1. AlAs0.875Sb0.125/In0.0625Al0.9375As on GaAs0.6875Sb0.3125(001): ML-HSE06 + spin-orbit coupling (remark: this method failed a lab check) VBM of AlAs₀.₈₇₅Sb₀.₁₂₅ relative to In₀.₀₆₂₅Al₀.₉₃₇₅As 0.13 eV
2. Al₀.₅In₀.₅Sb/In₀.₅Al₀.₁₂₅Ga₀.₃₇₅Sb heterojunction on In₀.₅Al₀.₅Sb(001): ML-HSE06 + spin-orbit coupling (remark: this method failed a lab check) VBM of In₀.₅Al₀.₅Sb relative to In₀.₅Al₀.₁₂₅Ga₀.₃₇₅Sb -0.18 eV
3. ZnSe/In0.5Al0.25Ga0.25As0.25P0.75 on GaAs(001): ML-HSE06 + spin-orbit coupling (remark: this method failed a lab check) VBM of ZnSe relative to In₀.₅Al₀.₂₅Ga₀.₂₅As₀.₂₅P₀.₇₅ -0.47 eV
4. Si/Si₀.₅Ge₀.₄₃₇₅Sn₀.₀₆₂₅ heterojunction on Ge(110): ML-HSE06 + spin-orbit coupling (remark: this method failed a lab check) VBM of Si relative to Si₀.₅Ge₀.₄₃₇₅Sn₀.₀₆₂₅ -0.29 eV
5. In₀.₅Ga₀.₅As₀.₀₆₂₅Sb₀.₉₃₇₅/Hg₀.₁₂₅Zn₀.₈₇₅Se₀.₃₁₂₅Te₀.₆₈₇₅ heterojunction on AlAs₀.₃₁₂₅Sb₀.₆₈₇₅(001): ML-HSE06 + spin-orbit coupling (remark: this method failed a lab check) VBM of In₀.₅Ga₀.₅As₀.₀₆₂₅Sb₀.₉₃₇₅ relative to Hg₀.₁₂₅Zn₀.₈₇₅Se₀.₃₁₂₅Te₀.₆₈₇₅ 0.97 eV
6. ZnTe/Ga₀.₈₇₅Al₀.₁₂₅Sb heterojunction on In₀.₄₃₇₅Al₀.₅₆₂₅As₀.₃₇₅P₀.₆₂₅(001): ML-HSE06 + spin-orbit coupling (remark: this method failed a lab check) VBM of ZnTe relative to Al₀.₁₂₅Ga₀.₈₇₅Sb -0.77 eV
7. In₀.₁₈₇₅Ga₀.₈₁₂₅As₀.₅₆₂₅P₀.₄₃₇₅/MgTe₀.₁₂₅S₀.₈₇₅ heterojunction on In₀.₁₈₇₅Ga₀.₈₁₂₅P(001): ML-HSE06 + spin-orbit coupling (remark: this method failed a lab check) VBM of In₀.₁₈₇₅Ga₀.₈₁₂₅As₀.₅₆₂₅P₀.₄₃₇₅ relative to MgS₀.₈₇₅Te₀.₁₂₅ 1.37 eV
8. In0.375Ga0.625As/Cd0.25Mg0.75S0.4375Se0.5625 on In0.5Al0.5As0.5P0.5(001): ML-HSE06 + spin-orbit coupling (remark: this method failed a lab check) VBM of In₀.₃₇₅Ga₀.₆₂₅As relative to Cd₀.₂₅Mg₀.₇₅S₀.₄₃₇₅Se₀.₅₆₂₅ 1.73 eV
9. GaP₀.₃₁₂₅As₀.₆₈₇₅/In₀.₅Al₀.₅As₀.₁₂₅P₀.₈₇₅ heterojunction on GaAs(001): ML-HSE06 + spin-orbit coupling (remark: this method failed a lab check) VBM of GaAs₀.₆₈₇₅P₀.₃₁₂₅ relative to In₀.₅Al₀.₅As₀.₁₂₅P₀.₈₇₅ 0.57 eV
10. Al₀.₂₅In₀.₇₅As/Ga₀.₉₃₇₅Al₀.₀₆₂₅Sb heterojunction on GaSb(001): ML-HSE06 + spin-orbit coupling (remark: this method failed a lab check) VBM of In₀.₇₅Al₀.₂₅As relative to Al₀.₀₆₂₅Ga₀.₉₃₇₅Sb -0.60 eV
11. AlP₀.₄₃₇₅As₀.₅₆₂₅/ZnSe heterojunction on GaAs(110): ML-HSE06 + spin-orbit coupling (remark: this method failed a lab check) VBM of AlAs₀.₅₆₂₅P₀.₄₃₇₅ relative to ZnSe 0.38 eV
12. CdTe/Hg0.125Mg0.875Te on MgTe(110): ML-HSE06 + spin-orbit coupling (remark: this method failed a lab check) VBM of CdTe relative to Hg₀.₁₂₅Mg₀.₈₇₅Te 0.57 eV
13. ZnTe/Mg₀.₅₆₂₅Zn₀.₄₃₇₅Se heterojunction on ZnTe(001): ML-HSE06 + spin-orbit coupling (remark: this method failed a lab check) VBM of ZnTe relative to Zn₀.₄₃₇₅Mg₀.₅₆₂₅Se 1.16 eV
14. Si0.15625Ge0.84375/Si0.78125Ge0.09375Sn0.125 on GaAs(001): ML-HSE06 + spin-orbit coupling (remark: this method failed a lab check) VBM of Si₀.₁₅₆₂₅Ge₀.₈₄₃₇₅ relative to Si₀.₇₈₁₂₅Ge₀.₀₉₃₇₅Sn₀.₁₂₅ 0.28 eV
15. In₀.₁₂₅Al₀.₆₂₅Ga₀.₂₅As₀.₅Sb₀.₅/In₀.₆₂₅Ga₀.₃₇₅As₀.₂₅P₀.₇₅ heterojunction on Si₀.₁₅₆₂₅Ge₀.₈₄₃₇₅(001): ML-HSE06 + spin-orbit coupling (remark: this method failed a lab check) VBM of In₀.₁₂₅Al₀.₆₂₅Ga₀.₂₅As₀.₅Sb₀.₅ relative to In₀.₆₂₅Ga₀.₃₇₅As₀.₂₅P₀.₇₅ 0.65 eV
16. In₀.₁₂₅Ga₀.₈₇₅As₀.₈₁₂₅P₀.₁₈₇₅/Al₀.₇₅In₀.₂₅As heterojunction on GaAs₀.₇₅P₀.₂₅(001): ML-HSE06 + spin-orbit coupling (remark: this method failed a lab check) VBM of In₀.₁₂₅Ga₀.₈₇₅As₀.₈₁₂₅P₀.₁₈₇₅ relative to In₀.₂₅Al₀.₇₅As 0.27 eV
17. InP₀.₈₁₂₅As₀.₁₈₇₅/Ga₀.₀₆₂₅In₀.₉₃₇₅P heterojunction on In₀.₄₃₇₅Ga₀.₅₆₂₅As(001): ML-HSE06 + spin-orbit coupling (remark: this method failed a lab check) VBM of InAs₀.₁₈₇₅P₀.₈₁₂₅ relative to In₀.₉₃₇₅Ga₀.₀₆₂₅P 0.15 eV
18. Si₀.₈₁₂₅Ge₀.₀₆₂₅Sn₀.₁₂₅/Ge₀.₉₀₆₂₅Si₀.₀₉₃₇₅ heterojunction on GaAs(001): ML-HSE06 + spin-orbit coupling (remark: this method failed a lab check) VBM of Si₀.₈₁₂₅Ge₀.₀₆₂₅Sn₀.₁₂₅ relative to Si₀.₀₉₃₇₅Ge₀.₉₀₆₂₅ -0.35 eV
19. GaSb₀.₇₅As₀.₂₅/In₀.₂₅Al₀.₇₅As₀.₈₇₅P₀.₁₂₅ heterojunction on GaAs(001): ML-HSE06 + spin-orbit coupling (remark: this method failed a lab check) VBM of GaAs₀.₂₅Sb₀.₇₅ relative to In₀.₂₅Al₀.₇₅As₀.₈₇₅P₀.₁₂₅ 1.32 eV
20. In0.25Ga0.75Sb/In0.4375Al0.5625As0.75P0.25 on InP(110): ML-HSE06 + spin-orbit coupling (remark: this method failed a lab check) VBM of In₀.₂₅Ga₀.₇₅Sb relative to In₀.₄₃₇₅Al₀.₅₆₂₅As₀.₇₅P₀.₂₅ 1.36 eV
21. InAs0.375P0.3125Sb0.3125/Hg0.6875Mg0.3125S0.6875Se0.3125 on AlP0.3125Sb0.6875(110): ML-HSE06 + spin-orbit coupling (remark: this method failed a lab check) VBM of InAs₀.₃₇₅P₀.₃₁₂₅Sb₀.₃₁₂₅ relative to Hg₀.₆₈₇₅Mg₀.₃₁₂₅S₀.₆₈₇₅Se₀.₃₁₂₅ 1.19 eV
22. Cd₀.₂₅Mg₀.₇₅S₀.₉₃₇₅Se₀.₀₆₂₅/GaSb₀.₁₈₇₅As₀.₈₁₂₅ heterojunction on AlAs₀.₉₃₇₅Sb₀.₀₆₂₅(001): ML-HSE06 + spin-orbit coupling (remark: this method failed a lab check) VBM of Cd₀.₂₅Mg₀.₇₅S₀.₉₃₇₅Se₀.₀₆₂₅ relative to GaAs₀.₈₁₂₅Sb₀.₁₈₇₅ -2.29 eV
23. Hg0.125Mg0.875Se0.25Te0.75/AlSb on CdTe(001): ML-HSE06 + spin-orbit coupling (remark: this method failed a lab check) VBM of Hg₀.₁₂₅Mg₀.₈₇₅Se₀.₂₅Te₀.₇₅ relative to AlSb -1.08 eV
24. In₀.₀₆₂₅Al₀.₉₃₇₅As₀.₉₃₇₅Sb₀.₀₆₂₅/Ga₀.₁₂₅Al₀.₈₇₅As heterojunction on Ge(001): ML-HSE06 + spin-orbit coupling (remark: this method failed a lab check) VBM of In₀.₀₆₂₅Al₀.₉₃₇₅As₀.₉₃₇₅Sb₀.₀₆₂₅ relative to Al₀.₈₇₅Ga₀.₁₂₅As 0.14 eV
25. GaP₀.₈₁₂₅As₀.₁₈₇₅/AlAs heterojunction on Si₀.₂₅Ge₀.₇₅(001): ML-HSE06 + spin-orbit coupling (remark: this method failed a lab check) VBM of GaAs₀.₁₈₇₅P₀.₈₁₂₅ relative to AlAs 0.33 eV
26. Al₀.₈₁₂₅In₀.₁₈₇₅Sb/InSb heterojunction on CdTe(110): ML-HSE06 + spin-orbit coupling (remark: this method failed a lab check) VBM of In₀.₁₈₇₅Al₀.₈₁₂₅Sb relative to InSb -0.29 eV
27. Ga₀.₄₃₇₅In₀.₅₆₂₅As/Al₀.₀₆₂₅Ga₀.₉₃₇₅As₀.₂₅Sb₀.₇₅ heterojunction on Al₀.₅₆₂₅Ga₀.₄₃₇₅As(001): ML-HSE06 + spin-orbit coupling (remark: this method failed a lab check) VBM of In₀.₅₆₂₅Ga₀.₄₃₇₅As relative to Al₀.₀₆₂₅Ga₀.₉₃₇₅As₀.₂₅Sb₀.₇₅ -0.68 eV
28. GaSb/InSb₀.₂₅As₀.₇₅ heterojunction on GaAs(001): ML-HSE06 + spin-orbit coupling (remark: this method failed a lab check) VBM of GaSb relative to InAs₀.₇₅Sb₀.₂₅ 0.41 eV
29. Cd₀.₉₃₇₅Zn₀.₀₆₂₅Se/MgSe₀.₇₅S₀.₂₅ heterojunction on ZnS₀.₃₁₂₅Te₀.₆₈₇₅(001): ML-HSE06 + spin-orbit coupling (remark: this method failed a lab check) VBM of Zn₀.₀₆₂₅Cd₀.₉₃₇₅Se relative to MgS₀.₂₅Se₀.₇₅ 0.99 eV
30. InSb₀.₁₂₅As₀.₈₇₅/In₀.₀₆₂₅Ga₀.₉₃₇₅As₀.₀₆₂₅Sb₀.₉₃₇₅ heterojunction on MgSe₀.₁₈₇₅Te₀.₈₁₂₅(110): ML-HSE06 + spin-orbit coupling (remark: this method failed a lab check) VBM of InAs₀.₈₇₅Sb₀.₁₂₅ relative to In₀.₀₆₂₅Ga₀.₉₃₇₅As₀.₀₆₂₅Sb₀.₉₃₇₅ -0.42 eV
31. AlAs0.75P0.25/GaAs0.4375P0.5625 on In0.25Ga0.75As(001): ML-HSE06 + spin-orbit coupling (remark: this method failed a lab check) VBM of AlAs₀.₇₅P₀.₂₅ relative to GaAs₀.₄₃₇₅P₀.₅₆₂₅ -0.51 eV
32. In₀.₉₃₇₅Ga₀.₀₆₂₅As₀.₉₃₇₅Sb₀.₀₆₂₅/In₀.₅Ga₀.₅As₀.₉₃₇₅Sb₀.₀₆₂₅ heterojunction on GaSb(001): ML-HSE06 + spin-orbit coupling (remark: this method failed a lab check) VBM of In₀.₉₃₇₅Ga₀.₀₆₂₅As₀.₉₃₇₅Sb₀.₀₆₂₅ relative to In₀.₅Ga₀.₅As₀.₉₃₇₅Sb₀.₀₆₂₅ -0.14 eV